# Learned estimates of DFT results for known or invented materials (not simulated directly)

intermetallic ErGa₃ (I4/mmm) by ML-PBEsol with spin–orbit coupling -> ρ(300 K) 18 micro-ohm cm
intermetallic Ti₃Cu₂Zn (Fd3̄m) by ML-DFT (r2SCAN) -> ρ(300 K) 195 micro-ohm cm
intermetallic Mg₄Zn₃Ga₂ (Immm) by ML-DFT (r2SCAN) -> ρ(300 K) 11 micro-ohm cm
scandium aluminum telluride (Sc₄AlTe₃) (P31m) by ML-DFT (r2SCAN) -> ρ(300 K) 54 micro-ohm cm
yttrium scandium sulfide (Y₅ScS₄) (I4/mmm) by ML-DFT (r2SCAN) -> ρ(300 K) 59 micro-ohm cm
intermetallic Ti₂MoIn (P4/mmm) by ML-DFT (r2SCAN) -> ρ(300 K) 28 micro-ohm cm
TiNb15V3Si3C15 (P2/m) by ML-DFT (r2SCAN) -> ρ(300 K) 61 micro-ohm cm
La₃Sb₂PPd₃RhAu₂ (Cmcm) by ML-DFT (r2SCAN) -> ρ(300 K) 61 micro-ohm cm
intermetallic Y₅ScCu₆ (Immm) by ML-DFT (r2SCAN) -> ρ(300 K) 29 micro-ohm cm
intermetallic ZnPd₂Pt₄Au (P3m1) by ML-DFT (r2SCAN) -> ρ(300 K) 13 micro-ohm cm
intermetallic YAu₃Zn₃ (P312) by ML-DFT (r2SCAN) -> ρ(300 K) 27 micro-ohm cm
calcium gallium germanide (CaGaGe₃) (P2₁/m) by ML-DFT (PBEsol) -> ρ(300 K) 55 micro-ohm cm